Surrogate-model predictions for known or invented materials (not calculations)

ML-r2SCAN+rVV10 with HSE06 band edges run on tetragonal CdSnP2(100)/cubic Si(100), coincidence cell 3 finished: valence offset (film less substrate) = -0.07 eV
ML-r²SCAN run on ordered PdSn2.5Si2.5 in C2/m finished: estimated band gap = 0.00 eV
ML-r2SCAN+U run on MnNbO4 in I41md finished: hole mass = 2.22 m_e
ML-r2SCAN+rVV10 run on C12H15N3O7S in P21 finished: mean electron effective mass = 9.0 m_e
ML-r2SCAN+rVV10 run on Pt3Sn(111) contact to 1L antimonene finished: unrelaxed work of separation = 1.66 J/m²
an ML model of the study of adsorption in HSE06+D4 (starting from r2SCAN+rVV10's structures) run on (201)-oriented KMg4As2P surface in P4/mmm finished: adsorption energy of CO by HSE06+D4 = -0.39 eV
ML-r²SCAN run on caesium metaphosphate (CsPO3) in P-421c finished: estimated band gap = 5.76 eV
ML-HSE06+SOC run on ZnO/In0.0625Al0.1875Ga0.75N heterostructure, coherently strained to (0001)-oriented In0.125Al0.875N (remark: this method failed a lab check) finished: hole barrier from the first layer into the second = 0.14 eV
ML-r²SCAN run on Ga8Cu12Mo3Rh16 in Cmmm finished: shear modulus = 79 GPa
an ML model of a dielectric-dependent hybrid+SOC run on PbTiO3/KTaxNb1−xO3 (x = 0.5) heterostructure, coherently strained to (001)-oriented BiScO3 (remark: this method failed a lab check) finished: electron barrier from the first layer into the second = -0.13 eV
ML-r²SCAN run on Sc2Nb2Bi2O11 in P63/mmc finished: mean electron effective mass = 1.02 m_e
ML-r²SCAN run on SnO2–In2O3–Al2O3 glass (70.1 mol% SnO2, 23.4 mol% In2O3, 6.5 mol% Al2O3) (remark: a learned potential made the glass) finished: static dielectric constant = 14.8